Output of a DFT surrogate for real and hypothetical materials (not first-principles results).

monoclinic As6 Ba1 C6 Ca2 Se6 (C2/c) by ML-r²SCAN -> electron effective mass 0.83 m_e
Cs2Ag2USe4 (P-1) by ML-r2SCAN+rVV10 -> electron effective mass 8.1 m_e
CsLi2Zr2Sb3O13 (Imm2) by ML-r²SCAN -> electron effective mass 0.53 m_e
triclinic At3 Hf1 N3 Ti2 (P-1) by ML-r2SCAN+rVV10 -> electron effective mass 1.04 m_e
monoclinic Ag1 S14 Sb1 W3 (C2/c) by ML-r2SCAN+rVV10 -> electron effective mass 1.89 m_e
cubic As4 La3 Rb3 (I-43d) by ML-r²SCAN -> electron effective mass 0.86 m_e
tetragonal Cl5 F1 Pd1 Tl2 (I4mm) by ML-r2SCAN+rVV10 -> electron effective mass 0.66 m_e
monoclinic Cr1 O8 P1 Se1 V1 (Cc) by ML-r2SCAN+U -> electron effective mass 4.1 m_e